Machine-learning estimates, not calculations

surrogate r2SCAN+rVV10 predicts that an YbIn(110)/AuSn(0001) junction has a work of separation of 2.43 J/m². surrogate r2SCAN+rVV10 gives Be(0001) on top of C40-structured TaSi2(0001) (remark: this method has passed no lab check, and failed one on pairs that react) a work of separation of 3.08 J/m². surrogate r2SCAN+rVV10 predicts that a PtTe(0001)/CsICl2(12-32) junction (remark: this method failed a lab check: work of separation) has a work of separation of 0.21 J/m². surrogate r2SCAN+rVV10 predicts that a cubic TaN(100)/Fe(100) junction has a work of separation of 2.88 J/m².